Ge vacancy in GeBeSe2 in Pna21 (in the growth that favours it most) was studied in ML-r2SCAN+rVV10 with HSE06 band edges (remark: further charges may be stable), where its defect formation energy E^f for a mid-gap Fermi level equals -0.25 eV. The hydrogen interstitial (H_i) in OS2Tm2 in #14 (in the growth that favours it most) was studied in ML-r2SCAN with HSE06 band edges (remark: further charges may be stable), where its defect formation energy E^f for a mid-gap Fermi level equals 1.68 eV. Within ML-r2SCAN with HSE06 band edges, the arsenic vacancy (V_As) in As4Be2SiSn in #82 (in the growth that favours it most) (remark: further charges may be stable) is found to have a defect formation energy E^f for a mid-gap Fermi level of 2.18 eV. Within ML-r2SCAN with HSE06 band edges, an iodine-for-tellurium substitution (I_Te) in Fr3KO8Te2 in #164 (in the growth that favours it most) (remark: further charges may be stable) is found to have a defect formation energy E^f for a mid-gap Fermi level of 0.31 eV. Interstitial H in Ba2SrWO6 in C2/m (in the growth that favours it most) was studied in ML-r2SCAN with HSE06 band edges (remark: further charges may be stable), where its defect formation energy E^f for a mid-gap Fermi level equals 0.11 eV. A fluorine-for-oxygen substitution (F_O) in As2Mo2O11 in #62 (in the growth that favours it most) was studied in ML-r2SCAN with HSE06 band edges (remark: further charges may be stable), where its defect formation energy E^f for a mid-gap Fermi level equals -0.10 eV. Within ML-r2SCAN with HSE06 band edges, the oxygen self-interstitial (O_i) in SeO2 (selenium dioxide) in #61 (in the growth that favours it most) (remark: further charges may be stable) is found to have a defect formation energy E^f for a mid-gap Fermi level of 1.48 eV. Within ML-r2SCAN+rVV10 with HSE06 band edges, Sr vacancy in SrPdS2 in Cmcm (in the growth that favours it most) (remark: further charges may be stable) is found to have a defect formation energy E^f for a mid-gap Fermi level of 1.81 eV. An antimony-for-sulfur substitution (Sb_S) in AlPS4 (aluminum thiophosphate) in #112 (in the growth that favours it most) was studied in ML-r2SCAN+rVV10 with HSE06 band edges (remark: further charges may be stable), where its defect formation energy E^f for a mid-gap Fermi level equals 2.34 eV. Cl on O's site in SrCa2O3 in P-3m1 (in the growth that favours it most) was studied in ML-r2SCAN with HSE06 band edges (remark: further charges may be stable), where its defect formation energy E^f for a mid-gap Fermi level equals 0.30 eV. Within an ML model of the study of a defect (r2SCAN+rVV10, against HSE06's band edges), Nd on Ag's site in LiAgCdSiS4 in I-4 (remark: further charges may be stable) is found to have a defect formation energy (DFE) with E_F at the center of the band gap, under defect-favoring growth conditions of 2.48 eV. Within ML-r2SCAN with HSE06 band edges, a potassium-for-barium substitution (K_Ba) in As4BaMg5 in #164 (in the growth that favours it most) (remark: further charges may be stable) is found to have a defect formation energy E^f for a mid-gap Fermi level of -0.31 eV. Within ML-r2SCAN with HSE06 band edges, the oxygen vacancy (V_O) in Bi2CdO6Zr in #146 (in the growth that favours it most) (remark: further charges may be stable) is found to have a defect formation energy E^f for a mid-gap Fermi level of 1.21 eV. A fluorine-for-sulfur substitution (F_S) in spinel magnesium scandium sulfide (in the growth that favours it most) was studied in ML-r2SCAN with HSE06 band edges (remark: further charges may be stable), where its defect formation energy E^f for a mid-gap Fermi level equals 0.23 eV. Within ML-r2SCAN+rVV10 with HSE06 band edges, Sb on Te's site in AgZnGaTe3 in Cm (in the growth that favours it most) (remark: further charges may be stable) is found to have a defect formation energy E^f for a mid-gap Fermi level of 0.43 eV. A sulfur-for-selenium substitution (S_Se) in PbSe2 (lead diselenide) in #205 (in the growth that favours it most) was studied in ML-r2SCAN+rVV10 with HSE06 band edges (remark: further charges may be stable), where its defect formation energy E^f for a mid-gap Fermi level equals -0.19 eV. An antimony-for-titanium substitution (Sb_Ti) in O11SrTi5 in #14 was studied in an ML model of the study of a defect (r2SCAN, against HSE06's band edges) (remark: further charges may be stable), where its defect formation energy (DFE) with E_F at the center of the band gap, under defect-favoring growth conditions equals -0.68 eV. Within an ML model of the study of a defect (r2SCAN, against HSE06's band edges), the hydrogen interstitial (H_i) in AlCu2InTe4 in #82 (remark: further charges may be stable) is found to have a defect formation energy (DFE) with E_F at the center of the band gap, under defect-favoring growth conditions of 1.75 eV. A bromine-for-sulfur substitution (Br_S) in TiS2 (titanium disulfide) in #164 (in the growth that favours it most) was studied in ML-r2SCAN+rVV10 with HSE06 band edges (remark: further charges may be stable), where its defect formation energy E^f for a mid-gap Fermi level equals 0.29 eV. The hydrogen interstitial (H_i) in Bi2GeS4 in #166 was studied in an ML model of the study of a defect (r2SCAN+rVV10, against HSE06's band edges) (remark: further charges may be stable), where its defect formation energy (DFE) with E_F at the center of the band gap, under defect-favoring growth conditions equals 0.70 eV. Within ML-r2SCAN with HSE06 band edges, N on O's site in Sr2GaSbO6 in P21/c (in the growth that favours it most) (remark: further charges may be stable) is found to have a defect formation energy E^f for a mid-gap Fermi level of 3.42 eV. The hydrogen interstitial (H_i) in BePo (beryllium polonide) in #216 was studied in an ML model of the study of a defect (r2SCAN+rVV10, against HSE06's band edges) (remark: further charges may be stable), where its defect formation energy (DFE) with E_F at the center of the band gap, under defect-favoring growth conditions equals 1.37 eV. A silicon-for-germanium substitution (Si_Ge) in GeO4Sn in #65 was studied in an ML model of the study of a defect (r2SCAN, against HSE06's band edges) (remark: further charges may be stable), where its defect formation energy (DFE) with E_F at the center of the band gap, under defect-favoring growth conditions equals 0.85 eV. A zinc-for-yttrium substitution (Zn_Y) in Y2Te3 (yttrium(III) telluride) in #6 (in the growth that favours it most) was studied in ML-r2SCAN+rVV10 with HSE06 band edges (remark: further charges may be stable), where its defect formation energy E^f for a mid-gap Fermi level equals 0.98 eV.